Approximate values: calculated results with some random noise added.

Question: For Va_S–Se_S in 2H-MoS2 (#194) (remark: Se_S–v_S(-1) has its parts in two layers), what is the binding energy (positive if they attract) (Se_S(0) + v_S(-1) → Se_S–v_S(-1)) in approximate r²SCAN? Answer: 0.1 eV.
For a system consisting of Va_Cd–In_Cd in zinc-blende CdTe, the approximate HSE06 binding energy (positive if they attract) (In_Cd(+1) + v_Cd(0) → In_Cd–v_Cd(+1)) is about 0.4 eV.
[approximate r²SCAN] The segregation energy at the deepest site for the Rh host with Al solute at T = 500 K is -0.50 eV.
System: monolayer ZrS2 contacted by Al(111); functional: approximate r²SCAN+rVV10; unrelaxed work of separation: 0.3 J/m².
[approximate r²SCAN with HSE06 band edges] The hole barrier for the ZrCr2/Ge(111) interface (remark: this method failed its lab check) is about 0.83 eV.
Within approximate HSE06, the transition level below conduction band (+1/0) for Se on Si's site next to Sn on Si's site in diamond cubic Si (Fd-3m) comes to -0.5 eV.
Within approximate HSE06, the binding energy (positive if they attract) (Fermi level at the conduction band's bottom) for Va_Cd–P_Te in sphalerite-type CdTe (remark: P_Te–v_Cd can rearrange into a lower defect) comes to about -1.0 eV.
With approximate r²SCAN+rVV10, the work of separation for the fluorite-type NiSi2(110)/rhombohedral BiAlO3(11-20) interface (remark: this method failed a lab check: work of separation) is 2.23 J/m².
Here the segregation energy (from the interior of InP) for Bi in place of As or P at the interface of In0.5Ga0.5As on InP(001) (0.72×10¹⁴ per cm²) is given by approximate r²SCAN as -0.14 eV.
Checked the approximate r²SCAN free energy of segregation to grain boundaries for the Ir host with Os solute at T = 400 K and got about -0.08 eV.
For the unrelaxed work of separation for crystalline Ta3ScN4 on an amorphous Al2O3 substrate (remark: a learned potential made the glass), the approximate r²SCAN value is about 0.8 J/m².
With approximate HSE06, the binding energy (positive if they attract) (Fermi level at the host's own trapped hole's level) for Zr_Sc–Al_Sc in cubic Sc2O3 (#206) is -0.16 eV.
Approximate r²SCAN+rVV10 with HSE06 band edges puts the hole barrier from the lower sheet into the upper for a bilayer with ZrNI on top of Bi2Te2Se (remark: this method failed a lab check: barrier for holes) at about -0.30 eV.
What does approximate r²SCAN give for the upper bound on the migration barrier (in all three dimensions) of interstitial Mo diffusion in wurtzite GaN (#186, q = +2, unpaired electrons: 2)? about 1.7 eV.
Applied to Sb in a void of the film (site 2, with 4 Zr and 5 Si as neighbours) at a contact of amorphous Zr0.50Si0.50 on Si, sample 2, approximate r²SCAN (VASP, relaxed, k points: 4, spin orbit: False) gives the segregation energy from the bulk as about -0.35 eV.
The predicted electron barrier from the lower sheet into the upper for a bilayer with MoTe2 on top of MoO3 (remark: unreliable, as it has next to no gap), using approximate r²SCAN+rVV10 with HSE06 band edges, is 1.3 eV.
As for Bi replacing N at the interface between Al0.25Ga0.75N and the GaN(0001) substrate (2.85×10¹⁴ per cm²), the energy relative to the main interface site (in place of N, in the sixth atomic layer of GaN) with approximate r²SCAN comes out at about 0.02 eV.
